Machine-learning estimates, not calculations

| Compound | Space group | System | Theory | Result |
|---|---|---|---|---|
| m-hafnia | - | Na_Hf–Y_Hf pair | ML-predicted DFT-HSE06 | binding energy (positive if they attract) (Na_Hf(+1) + Y_Hf(-1) → Na_Hf–Y_Hf(0)) 0.63 eV |
| zincblende gallium(III) arsenide | No. 216 | Te_As–As_i pair | ML-estimated DFT-HSE06 | binding energy (positive if they attract) (Te_As(+1) + As_i(0) → Te_As–As_i(+1)) 0.04 eV |
| bixbyite indium(III) oxide | No. 206 | N_O–Ti_In pair | ML-DFT-HSE06 | binding energy (positive if they attract) (Fermi level at mid-gap) -0.02 eV |
| 4H-silicon carbide | - | B_C–Cu_i pair | ML-DFT-HSE06 | binding energy (positive if they attract) (between neutral defects) 3.32 eV |
| alpha-aluminum oxide | No. 167 | Cl_O–Re_Al pair | ML-DFT-HSE06 | binding energy (positive if they attract) (Cl_O(+1) + Re_Al(-1) → Cl_O–Re_Al(0)) 1.19 eV |
| beta-gallium(III) oxide | No. 12 | Lu_Ga–Mg_Ga pair | ML-DFT-HSE06 | binding energy (positive if they attract) (between neutral defects) 0.1 eV |
| α-gallium(III) nitride | - | Si_Ga–Ti_Ga pair | ML-predicted DFT-HSE06 | binding energy (positive if they attract) (Si_Ga(+1) + Ti_Ga(+1) → Si_Ga–Ti_Ga(+2)) -0.43 eV |
| alpha-quartz SiO2 | P3221 | As on Si's site next to interstitial K | ML-estimated DFT-HSE06 | binding energy (positive if they attract) (Fermi level at mid-gap) 0.72 eV |